Estimates, from a fitted model

Columns: ML-estimated conduction-band effective mass [m_e]; ML-estimated optical dielectric constant; ML-estimated band gap [eV]; ML-estimated highest phonon frequency [cm^-1]; ML-estimated formation enthalpy [eV/atom]
Cd3N2 (space group Ia-3): 0.0492 10.2 0.46 485 0.26
TbAl3SbGa3As6: 0.148 11.0 1.05 381 -0.57
InAlNiS4: 2.19 6.3 1.46 496 -0.9
Tl0.6Bi1.4S3: 0.356 11.4 1.05 326 -0.32
ScSe2: 0.55 10.2 0.85 276 -1.5
Br2Sb4 (space group P21/c): 0.248 12.3 1.15 190 -0.26
Na5InO4: 0.412 2.80 3.19 533 -1.6
Mo3Se7Br4 (space group P21/c): 1.33 6.8 1.43 366 -0.51